As discussed, the ML-estimated highest phonon frequency of Na<sub>5</sub>In<sub>2</sub>O<sub>6</sub> is 17.3 THz.